Estimated by a model fitted to DFT

A nearest-neighbor Mo_Ga–Mg_Ga pair in monoclinic Ga2O3 was studied in ML-hybrid DFT (HSE06), where its binding energy (positive if they attract) (Mg_Ga(-1) + Mo_Ga(+2) → Mg_Ga–Mo_Ga(+1)) equals 0.87 eV.
Within ML-predicted hybrid DFT (HSE06), a nearest-neighbor Mg_Si–B_Si pair in zinc-blende Si0.5Ge0.5 (ordered alloy) is found to have a binding energy (positive if they attract) (B_Si(-1) + Mg_Si(-2) → B_Si–Mg_Si(-3)) of -0.52 eV.
A nearest-neighbor Hf_In–Fe_In pair in bixbyite In2O3 was studied in estimated hybrid DFT (HSE06), where its binding energy (positive if they attract) (Fe_In(+1) + Hf_In(+1) → Fe_In–Hf_In(+2)) equals -0.19 eV.
A nearest-neighbor Nb_Ga–Hf_Zn pair in Ga1 In1 O4 Zn1 (P2/m) (ordered alloy) was studied in ML-estimated hybrid DFT (HSE06), where its binding energy (positive if they attract) (Hf_Zn(+2) + Nb_Ga(+2) → Hf_Zn–Nb_Ga(+4)) equals -0.95 eV.
A nearest-neighbor N_i–Co_i pair in diamond cubic Si was studied in estimated hybrid DFT (HSE06), where its binding energy (positive if they attract) (between neutral defects) equals 1.79 eV.
F on O's site next to Zr on Al's site in theta-Al2O3 (C2/m) was studied in estimated hybrid DFT (HSE06), where its binding energy (positive if they attract) (between neutral defects) equals 1.72 eV.
Within ML-estimated hybrid DFT (HSE06), a nearest-neighbor V_Si–Sn_Si pair in 4H-SiC is found to have a binding energy (positive if they attract) (Sn_Si(0) + v_Si(0) → Sn_Si–v_Si(0)) of 0.15 eV.
A nearest-neighbor Ga_P–Fe_In pair in zinc-blende InP was studied in ML-estimated hybrid DFT (HSE06), where its binding energy (positive if they attract) (Fe_In(0) + Ga_P(+1) → Fe_In–Ga_P(+1)) equals 0.99 eV.
Within surrogate hybrid DFT (HSE06), a nearest-neighbor Ta_Hf–Sc_Hf pair in baddeleyite-type HfO2 is found to have a binding energy (positive if they attract) (Sc_Hf(0) + Ta_Hf(+1) → Sc_Hf–Ta_Hf(+1)) of 0.07 eV.
A nearest-neighbor Ti_Al–Si_N pair in 2H-AlN was studied in surrogate hybrid DFT (HSE06), where its binding energy (positive if they attract) (Si_N(-1) + Ti_Al(-1) → Si_N–Ti_Al(-2)) equals -0.06 eV.
A nearest-neighbor Cr_i–Ga_Zn pair in wurtzite ZnO (P63mc) was studied in ML-hybrid DFT (HSE06), where its binding energy (positive if they attract) (Fermi level at the conduction band's bottom) equals 0.05 eV.
Within estimated hybrid DFT (HSE06), As on C's site next to interstitial F in C (Fd-3m) is found to have a binding energy (positive if they attract) (As_C(+1) + F_i(-1) → As_C–F_i(0)) of 0.89 eV.
A nearest-neighbor Si_i–Cu_i pair in quartz (SiO2) (P3221) was studied in ML-predicted hybrid DFT (HSE06), where its binding energy (positive if they attract) (Cu_i(-1) + Si_i(0) → Cu_i–Si_i(-1)) equals 1.79 eV.
A nearest-neighbor Li_Hf–Ca_Hf pair in ordered Hf0.5Zr0.5O2 (Pc) (ordered alloy) was studied in ML-predicted hybrid DFT (HSE06), where its binding energy (positive if they attract) (Ca_Hf(-2) + Li_Hf(0) → Ca_Hf–Li_Hf(-2)) equals 0.93 eV.
Within ML-estimated hybrid DFT (HSE06), a nearest-neighbor Nb_Zr–Ba_Zr pair in monoclinic ZrO2 (P21/c) is found to have a binding energy (positive if they attract) (Ba_Zr(-2) + Nb_Zr(0) → Ba_Zr–Nb_Zr(-2)) of 0.2 eV.
Within estimated hybrid DFT (HSE06), a nearest-neighbor Mg_Hf–Ge_Si pair in Hf1 O4 Si1 (I41/amd) is found to have a binding energy (positive if they attract) (Ge_Si(0) + Mg_Hf(-2) → Ge_Si–Mg_Hf(-2)) of 0.13 eV.
A nearest-neighbor N_S–Ge_Mo pair in 2H-MoS2 was studied in surrogate hybrid DFT (HSE06), where its binding energy (positive if they attract) (Ge_Mo(-2) + N_S(-1) → Ge_Mo–N_S(-3)) equals -0.81 eV.
Within estimated hybrid DFT (HSE06), F on N's site next to Hf on Ga's site in wurtzite GaN (P63mc) is found to have a binding energy (positive if they attract) (between neutral defects) of 0.52 eV.
A nearest-neighbor V_O–Fe_Be pair in wurtzite BeO was studied in estimated hybrid DFT (HSE06), where its binding energy (positive if they attract) (between neutral defects) equals 2.06 eV.
Within ML-predicted hybrid DFT (HSE06), a nearest-neighbor K_i–Mg_Ga pair in zinc-blende GaAs is found to have a binding energy (positive if they attract) (between neutral defects) of 1.77 eV.
A nearest-neighbor W_B–Ti_B pair in hexagonal BN was studied in estimated hybrid DFT (HSE06), where its binding energy (positive if they attract) (between neutral defects) equals 1.43 eV.
Within ML-hybrid DFT (HSE06), a nearest-neighbor Fe_i–In_Ga pair in zinc-blende GaP is found to have a binding energy (positive if they attract) (In_Ga(0) + Fe_i(+1) → In_Ga–Fe_i(+1)) of 0.04 eV.
Within surrogate hybrid DFT (HSE06), Sc on Ti's site next to interstitial Be in tetragonal SrTiO3 (I4/mcm) is found to have a binding energy (positive if they attract) (Fermi level at mid-gap) of 0 eV.
Sn on Zn's site next to interstitial Cl in ZnTe (F-43m) was studied in ML-predicted hybrid DFT (HSE06), where its binding energy (positive if they attract) (Sn_Zn(+2) + Cl_i(-1) → Sn_Zn–Cl_i(+1)) equals 0.86 eV.
Within surrogate hybrid DFT (HSE06), a nearest-neighbor Si_La–Fe_La pair in hexagonal La2O3 is found to have a binding energy (positive if they attract) (Fe_La(0) + Si_La(+1) → Fe_La–Si_La(+1)) of 0.27 eV.
A nearest-neighbor I_O–Ca_Si pair in sinoite (Si2N2O) was studied in surrogate hybrid DFT (HSE06), where its binding energy (positive if they attract) (Fermi level at the conduction band's bottom) equals 0.02 eV.
Within estimated hybrid DFT (HSE06), I on O's site next to P on O's site in rutile GeO2 (P42/mnm) is found to have a binding energy (positive if they attract) (I_O(+1) + P_O(0) → I_O–P_O(+1)) of 0.53 eV.
Within ML-estimated hybrid DFT (HSE06), a nearest-neighbor S_N–N_Si pair in beta-Si3N4 is found to have a binding energy (positive if they attract) (N_Si(-3) + S_N(+1) → N_Si–S_N(-2)) of 4.9 eV.
Li on W's site next to a vacancy of S in 2H-WS2 (P63/mmc) was studied in surrogate hybrid DFT (HSE06), where its binding energy (positive if they attract) (Li_W(-3) + v_S(0) → Li_W–v_S(-3)) equals 0.62 eV.
Within ML-estimated hybrid DFT (HSE06), Bi on Ge's site next to Se on Ge's site in diamond-cubic Ge (Fd-3m) is found to have a binding energy (positive if they attract) (Bi_Ge(+1) + Se_Ge(+2) → Bi_Ge–Se_Ge(+3)) of -0.58 eV.
Within ML-predicted hybrid DFT (HSE06), a nearest-neighbor V_In–Y_Ga pair in CuAu-I ordered In0.5Ga0.5As (P-4m2) (ordered alloy) is found to have a binding energy (positive if they attract) (between neutral defects) of 0.52 eV.
A nearest-neighbor P_F–Li_Ca pair in alpha-CaF2 was studied in estimated hybrid DFT (HSE06), where its binding energy (positive if they attract) (Li_Ca(-1) + P_F(+6) → Li_Ca–P_F(+5)) equals 4.14 eV.